Machine-learning estimates, not calculations

Q: What does surrogate r²SCAN+rVV10 give for P6222 TaGe2(10-11) on P42/mnm MoO2(100)?
A: The ideal work of separation (W_sep) is 1.43 J m⁻².

Task: estimate the surrogate r²SCAN+rVV10 result for a film of orthorhombic BiTi8O7(010) on rhombohedral NaRhO2(0001) (remark: this method failed a lab check: work of separation).
Answer: ideal work of separation (W_sep) 0.81 J m⁻²

Task: estimate the surrogate r²SCAN+rVV10 result for a film of TaN(10-10) (P-62m) on hexagonal NiAs(10-10).
Answer: ideal work of separation (W_sep) 2.4 J m⁻²

Task: estimate the surrogate r²SCAN+rVV10 result for P42/mnm SnO2(100) on Fm-3m RbBr(100).
Answer: ideal work of separation (W_sep) 0.37 J m⁻²

Q: What does surrogate r²SCAN+rVV10 give for a film of tetragonal Ir3Si(001) on hexagonal Nb5N6(10-10)?
A: The ideal work of separation (W_sep) is 4.66 J m⁻².

Task: estimate the surrogate r²SCAN+rVV10 result for a film of hexagonal perovskite Ba5Ta4O15(0001) on rhombohedral CaSnF6(11-20).
Answer: ideal work of separation (W_sep) 0.52 J m⁻²

Task: estimate the surrogate r²SCAN+rVV10 result for a film of tetragonal SnO2(110) on orthorhombic AlTaO4(010).
Answer: ideal work of separation (W_sep) 1.11 J m⁻²

Task: estimate the surrogate r²SCAN+rVV10 result for a film of hexagonal V2AlC(0001) on hexagonal Nb5N6(10-10).
Answer: ideal work of separation (W_sep) 4.35 J m⁻²

Q: What does surrogate r²SCAN+rVV10 give for a film of rhombohedral RbTbSe2(10-14) on monoclinic As2Te3(001)?
A: The ideal work of separation (W_sep) is 0.34 J m⁻².

Q: What does surrogate r²SCAN+rVV10 give for Ag(001) on top of Mg-terminated cubic perovskite-structured KMgF3(001) (remark: this method failed a lab check: a work of adhesion's change between two substrates)?
A: The separation work is 0.47 J m⁻².

Task: estimate the surrogate r²SCAN+rVV10 result for a film of FeB-type ZrGe(001) on Td-WTe2(001).
Answer: ideal work of separation (W_sep) 0.75 J m⁻²

Q: What does surrogate r²SCAN+rVV10 give for Sb(0001) on Ga2O3(11−20) (corundum structure) (remark: this method failed a lab check: a work of adhesion's change between two substrates)?
A: The separation work is 0.45 J m⁻².

Q: What does surrogate r²SCAN+rVV10 give for a film of rock-salt HoS(100) on cubic LaAlO3(110) (remark: this method failed a lab check: work of separation)?
A: The ideal work of separation (W_sep) is 1.32 J m⁻².

Task: estimate the surrogate r²SCAN+rVV10 result for W(110) on top of B-terminated aluminium diboride-structured VB2(0001) (remark: this method has passed no lab check, and failed one on pairs that react).
Answer: separation work 5.56 J m⁻²

Q: What does surrogate r²SCAN+rVV10 give for a film of cubic ScPt(110) on cubic YNiBi(110) (remark: this method failed a lab check: work of separation)?
A: The ideal work of separation (W_sep) is 2.17 J m⁻².

Q: What does surrogate r²SCAN+rVV10 give for a film of cubic Nb3Al2C(110) on tetragonal SrMoO4(101) (remark: this method failed a lab check: work of separation)?
A: The ideal work of separation (W_sep) is 1.2 J m⁻².

Q: What does surrogate r²SCAN+rVV10 give for a film of tetragonal FePt(101) on rhombohedral Y2C(0001)?
A: The ideal work of separation (W_sep) is 3.47 J m⁻².

Q: What does surrogate r²SCAN+rVV10 give for Cmcm BaPd(010) on Cmcm AgCuS(010) (remark: this method failed a lab check: work of separation)?
A: The ideal work of separation (W_sep) is 1.24 J m⁻².

Q: What does surrogate r²SCAN+rVV10 give for a film of tetragonal TaO2(100) on tetragonal Sn(110)?
A: The ideal work of separation (W_sep) is 0.44 J m⁻².

Task: estimate the surrogate r²SCAN+rVV10 result for a film of trigonal ZrTe2(0001) on orthorhombic Mo2C(101).
Answer: ideal work of separation (W_sep) 1.73 J m⁻²

Q: What does surrogate r²SCAN+rVV10 give for Im-3m W(110) on P-3m1 SrMg2Bi2(0001) (remark: this method failed a lab check: work of separation)?
A: The ideal work of separation (W_sep) is 1.94 J m⁻².

Q: What does surrogate r²SCAN+rVV10 give for a film of rock-salt MgO(100) on tetragonal SrS2(001)?
A: The ideal work of separation (W_sep) is 0.32 J m⁻².

Task: estimate the surrogate r²SCAN+rVV10 result for a film of cubic Cu3NbSe4(110) on orthorhombic CsPbBr3(010).
Answer: ideal work of separation (W_sep) 0.6 J m⁻²

Q: What does surrogate r²SCAN+rVV10 give for a film of orthorhombic HfSi2(010) on rhombohedral RbLaSe2(11-20) (remark: this method failed a lab check: work of separation)?
A: The ideal work of separation (W_sep) is 1.06 J m⁻².